Machine-learning estimates, not calculations

Within estimated HSE06, Ga on the Ge site next to a Fe atom at an interstitial site in rutile GeO2 is found to have a pair binding energy for a Fermi level at mid-gap of 1.14 eV.

Sr substituting for Ge paired with the Zn_Ge substitutional defect at nearest-neighbour distance in germanium was studied in ML-predicted HSE06, where its binding energy of the pair in charge state -1 equals 1.25 eV.

Within estimated HSE06, Cu on Hf's site next to Re on Hf's site in Hf0.5Zr0.5O2 in hafnia's polar orthorhombic form, with Hf and Zr in alternate (001) planes is found to have a binding energy evaluated at the host's own trapped hole's level of 0.15 eV.

A nearest-neighbor pair of an extra, interstitial Fe atom and Mn replacing a Ga atom in wurtzite GaN was studied in ML-predicted HSE06, where its binding energy (positive if they attract) (Mn_Ga(-1) + Fe_i(+1) → Mn_Ga–Fe_i(0)) equals 1.26 eV.

Cl on As's site next to Fe on Ga's site in zinc-blende GaAs was studied in surrogate HSE06, where its neutral binding energy equals 1.41 eV.

An interstitial K atom immediately neighbouring As on the O sublattice in romarchite (SnO) was studied in ML-predicted HSE06, where its binding energy of the neutral pair equals 1.04 eV.

The Fe_Ga-In_O pair in InGaZnO4 [P2/m] (an ordered alloy) was studied in ML-HSE06, where its binding energy (positive if they attract) (Fe_Ga(0) + In_O(+1) → Fe_Ga–In_O(+1)) equals 1.23 eV.

The Te-on-Si substitution and substitutional Sc on the Si site on neighbouring sites in silicon was studied in estimated HSE06, where its binding energy (positive if they attract) (Sc_Si(-1) + Te_Si(+2) → Sc_Si–Te_Si(+1)) equals 1.53 eV.